Values estimated by a neural network for real and hypothetical materials

At the ML-r²SCAN level, cubic TaPtAl [F-43m] shows a largest longitudinal e of 0.36 C/m².
According to ML-r²SCAN, orthorhombic Fr2HfO3 [Cmc21] has a largest longitudinal e of 0.33 C/m².
At the ML-r²SCAN level, GaFe(VO4)2 [C2] shows a largest longitudinal e of 0.22 C/m².
According to ML-r²SCAN, trigonal ordered In0.25Sc0.75N [P3m1] has a largest longitudinal e of 1.76 C/m².
According to ML-r2SCAN+rVV10 and r2SCAN, monoclinic ordered MgTe0.5Se0.5 [Cm] has a largest longitudinal e of 0.26 C/m².
At the ML-r²SCAN level, orthorhombic sodium plumbate [Cmc21] shows a largest longitudinal e of 0.98 C/m².
According to ML-r²SCAN, KBaScPoO6 [P2] has a largest longitudinal e of 0.36 C/m².
According to ML-r²SCAN, orthorhombic BaCa2WN4 [Pmn21] has a largest longitudinal e of 1.11 C/m².
At the ML-r²SCAN level, monoclinic Li2Lu3Cu3O8 [C2] shows a largest longitudinal e of 0.59 C/m².
At the ML-r2SCAN+U and HSE06 level, Bi2CuFeO6 [R3] shows a largest longitudinal e of 3.54 C/m².
According to ML-r²SCAN, orthorhombic NiSn2O5 [Pmn21] has a largest longitudinal e of 0.36 C/m².
According to ML-r²SCAN, orthorhombic NaCuSiO3(OH) [P212121] has a largest longitudinal e of 0.05 C/m².
At the ML-r²SCAN level, hexagonal Na6MgO4 [P63mc] shows a largest longitudinal e of 0.29 C/m².
According to ML-r2SCAN+U and HSE06, monoclinic CaFeO(PO4) [Cc] has a largest longitudinal e of 1.91 C/m².
At the ML-r²SCAN level, Cs4RbSiSbAu6 [Cc] shows a largest longitudinal e of 0.23 C/m².
According to ML-r²SCAN, trigonal BaMnO2 [P3121] has a largest longitudinal e of 0.54 C/m².